Predictions of a model fitted to DFT (not simulated directly)

AgAlAs2Se6 (C2) by ML-r2SCAN+rVV10 shifted to the HSE06 gap -> birefringence in the long-wavelength limit 0.64
CrPd(NO4)2 (C2/m) by ML-r2SCAN+U -> K/μ 1.96
AgRh2O6 (P-31m) by ML-r²SCAN -> bulk resistivity × electron mean free path 26.6 ×10⁻¹⁶ Ω m²
pyrochlore Dy2Ti2O7 by ML-r²SCAN -> Debye temperature θ_D 601 K